# Approximate values from a learned model (not first-principles results)

## triclinic CaY₂CrAgTe₆ (P1̄)
ML-r2SCAN+rVV10 results
estimated band gap: 0.4 eV

## orthorhombic Ba₄P (Fdd2)
ML-r2SCAN+rVV10 results
estimated band gap: 0.0 eV

## KMgIrH6 (F-43m)
ML-DFT (r2SCAN) results
estimated band gap: 3.9 eV

## GeAs4Rh3Au3S14 (P2)
ML-r2SCAN+rVV10 results
estimated band gap: 0.8 eV

## Hf2Ni2Sr (I4/mmm)
ML-DFT (r2SCAN) results
estimated band gap: 0.0 eV

## C26H39Cl2DyN2O4 (C2)
ML-r2SCAN+rVV10 results
remark: 4f levels left out
estimated band gap: 4.0 eV

## orthorhombic TaV₄Sb₃O₂₀ (Pnma)
ML-r2SCAN+rVV10 results
estimated band gap: 2.9 eV

## trigonal Sr₂LaTe₃ (P3̄m1)
ML-r2SCAN+rVV10 results
estimated band gap: 0.0 eV